Machine-learning estimates, not calculations

Compound; Functional; Remark; Work of separation [J m-2]
Na3OCl (100) [Pm-3m] on top of AgGaSe2 (101) [I-42d]; ML-estimated r2SCAN+rVV10; -; 0.6
AlInP2 (112) [P-4m2] [zincblende (110)] on top of NaScO2 (0001) [R-3m]; ML-estimated r2SCAN+rVV10; -; 0.5
Zr (0001) [P63/mmc] on top of NdRhO3 (100) [Pnma]; ML-estimated r2SCAN+rVV10; this method failed a lab check: work of separation; 5.8
Ni (111) [Fm-3m] on top of Ni3Sn4 (100) [C2/m]; ML-estimated r2SCAN+rVV10; -; 3
Cu (110) [Fm-3m] on top of Sn (101) [I41/amd]; ML-estimated r2SCAN+rVV10; -; 2.2
I4/mmm TiGa3(001) on Fm-3m TiN(100); ML-estimated r2SCAN+rVV10; -; 1.8
LiPd (10-11) [P-6m2] on top of BaNiO3 (11-20) [P63/mmc]; ML-estimated r2SCAN+rVV10; this method failed a lab check: work of separation; 1.8
IrSi (011) [Pnma] on top of PrN (100) [Fm-3m]; ML-estimated r2SCAN+rVV10; this method failed a lab check: work of separation; 2.2
I4/mmm In(001) on Fm-3m HfC(100); ML-estimated r2SCAN+rVV10; -; 1.6
BaF2 (110) (fluorite type) covered by V (110); ML-estimated r2SCAN+rVV10; this method failed a lab check: a work of adhesion's change between two substrates; 0.7
PdCu3 (111) [Pm-3m] on top of Hf3Al3C5 (0001) [P63/mmc]; ML-estimated r2SCAN+rVV10; -; 3.5
P63/mmc Zr(10-10) on Pnma Cr3C(011); ML-estimated r2SCAN+rVV10; -; 4.5